At the ML-HSE06 with spin–orbit coupling level, the In$_x$Al$_{1-x}$P (x = 0.25)–In$_{0.5}$Al$_{0.3125}$Ga$_{0.1875}$P heterointerface on a (001) InP substrate (remark: this method failed a lab check) shows a conduction band offset E$_c$(In$_{0.5}$Al$_{0.3125}$Ga$_{0.1875}$P) − E$_c$(In$_{0.25}$Al$_{0.75}$P) of 0.24 eV.
According to ML-HSE06 with spin–orbit coupling, the zinc selenide–In$_x$Al$_{1-x}$As (x = 0.1875) heterointerface on a (110) Ge substrate (remark: this method failed a lab check) has a conduction band offset E$_c$(In$_{0.1875}$Al$_{0.8125}$As) − E$_c$(ZnSe) of 0.13 eV.
At the ML-HSE06 with spin–orbit coupling level, the In$_{0.625}$Ga$_{0.375}$As$_{0.875}$P$_{0.125}$–In$_x$Al$_{1-x}$As (x = 0.5625) heterointerface on a (001) InP substrate (remark: this method failed a lab check) shows a conduction band offset E$_c$(In$_{0.5625}$Al$_{0.4375}$As) − E$_c$(In$_{0.625}$Ga$_{0.375}$As$_{0.875}$P$_{0.125}$) of 0.45 eV.
At the ML-HSE06 with spin–orbit coupling level, the CdS$_{1-x}$Se$_x$ (x = 0.6875)–AlAs$_{1-x}$Sb$_x$ (x = 0.6875) heterointerface on a (110) GaSb substrate (remark: this method failed a lab check) shows a conduction band offset E$_c$(AlAs$_{0.3125}$Sb$_{0.6875}$) − E$_c$(CdS$_{0.3125}$Se$_{0.6875}$) of 1.20 eV.
At the ML-HSE06 with spin–orbit coupling level, Hg0.3125Mg0.6875S0.3125Se0.6875/InP on GaAs(001) (remark: this method failed a lab check) shows a conduction band offset E$_c$(InP) − E$_c$(Hg$_{0.3125}$Mg$_{0.6875}$S$_{0.3125}$Se$_{0.6875}$) of 0.16 eV.
At the ML-HSE06 with spin–orbit coupling level, the Hg$_{0.125}$Zn$_{0.875}$S$_{0.1875}$Se$_{0.8125}$–aluminum arsenide heterointerface on a (001) InP substrate (remark: this method failed a lab check) shows a conduction band offset E$_c$(AlAs) − E$_c$(Hg$_{0.125}$Zn$_{0.875}$S$_{0.1875}$Se$_{0.8125}$) of 0.40 eV.
According to ML-HSE06 with spin–orbit coupling, In0.625Ga0.375As/In0.375Al0.625As0.75P0.25 on In0.375Al0.625As(001) (remark: this method failed a lab check) has a conduction band offset E$_c$(In$_{0.375}$Al$_{0.625}$As$_{0.75}$P$_{0.25}$) − E$_c$(In$_{0.625}$Ga$_{0.375}$As) of 0.87 eV.
At the ML-HSE06 with spin–orbit coupling level, In0.3125Al0.6875As0.25Sb0.75/In0.1875Al0.8125Sb on In0.125Al0.875Sb(001) (remark: this method failed a lab check) shows a conduction band offset E$_c$(In$_{0.1875}$Al$_{0.8125}$Sb) − E$_c$(In$_{0.3125}$Al$_{0.6875}$As$_{0.25}$Sb$_{0.75}$) of 0.27 eV.